Machine-learning estimates for possibly hypothetical materials.

With ML-DFT (r2SCAN), we obtain for Hg14HfBi (P-6m2) a colour CIELAB (L*) of 87.